Predictions of a model fitted to DFT (not calculations)

According to ML-HSE06, hexagonal Mg3(BO3)(OH)3 in P63/m has an estimated energy gap of 6.11 eV. At the ML-HSE06 level, trigonal Ca2Sc2Ga8Te2S15 in P-3m1 shows an estimated energy gap of 1.66 eV. At the ML-HSE06 level, MnCd3O4 in I-42m shows an estimated energy gap of 0.71 eV. At the ML-DD-r²SCANH with spin-orbit coupling level, triclinic LiZnMgAlSe4 in P-1 shows an estimated energy gap of 4.10 eV. At the ML-HSE06 level, triclinic Ca3NpCl8 in P-1 shows an estimated energy gap of 1.76 eV. At the ML-HSE06 level, orthorhombic Sr2CuCoO4 in Pmc21 shows an estimated energy gap of 2.94 eV. At the ML-HSE06 level, orthorhombic Li2Hf3O6(O2) in Cmcm shows an estimated energy gap of 4.31 eV. At the ML-HSE06 level, rhombohedral SmAlS2 in R-3m (remark: 4f levels left out) shows an estimated energy gap of 0.00 eV.